We used a machine-learned model to estimate what the named method would give for every value below; these are not calculations or measurements. Some random noise has been added.

As for the defect in Si (Fd-3m) made by adding the Al_i defect to the AlV complex, the interstitial detachment energy (cost of moving the added interstitial far from the cluster, all species neutral) with estimated HSE06 comes out at 4.5 eV.
Question: For a defect pair in Si (Fd-3m) with one Pt atom in place of a host Si atom next to the vanadium interstitial, what is the binding energy (separated minus paired, all defects neutral) in estimated HSE06? Answer: 2.23 eV.
Checked the estimated HSE06 neutral-pair binding energy for substitutional Cr on the Si site and a single Ca atom replacing Si on neighbouring sites in Si (Fd-3m) and got 2.4 eV.
The interstitial trapping energy (energy before capture minus energy after, neutral charge states throughout) for the complex formed when the Li_i defect joins a vacancy decorated with three Sb on adjacent substitutional sites in silicon, according to estimated HSE06, is about 1.4 eV.
For the complex formed when Ti at an interstitial site joins a monovacancy with one In substituted in its first shell in silicon (remark: all defects neutral), the binding energy of the added interstitial expected from estimated HSE06 is about 2.2 eV.
The estimated HSE06 prediction for the complex binding energy (sum of the two neutral formation energies minus that of the neutral pair) of Si with substitutional Li on the Si site sitting right next to the Mg-on-Si substitution is 2.5 eV.
In the case of a pair of adjacent defects in SiGe comprising the Cu_Ge substitutional defect and substitutional Br on the Si site, the binding energy (energy released when two neutral defects form a neutral pair) from estimated HSE06 is 2.6 eV.
The entry for a vacant site bordered by four B in substitutional positions in Ge with the O_i defect attached (remark: all defects neutral) records the estimated HSE06 interstitial-to-cluster binding energy as about 2.87 eV.
Checked the estimated HSE06 attachment energy (one extra neutral interstitial joining a neutral cluster, positive if bound) for a vacancy whose nearest neighbours include four Sn in Si with interstitial F attached and got 1.30 eV.
We consider the N_i defect bound to the Al2V complex in Ge (Fd-3m), for which the estimated HSE06 interstitial detachment energy (cost of moving the added interstitial far from the cluster, all species neutral) is about 4.8 eV.
For a system consisting of Se occupying one Ge site and H occupying one Ge site in adjacent positions in the germanium lattice (remark: all defects neutral), the estimated HSE06 pairwise binding energy is 2.4 eV.
